Machine-learning estimates, not calculations

At the surrogate r2SCAN+rVV10 level, Ca(100) on a BeSe(100) substrate (remark: this method failed a lab check: work of separation) shows a W_sep of 1.32 J/m^2.

According to surrogate r2SCAN+rVV10, ZrSi2(021) on a Tl(10-10) substrate has a W_sep of 1.1 J/m^2.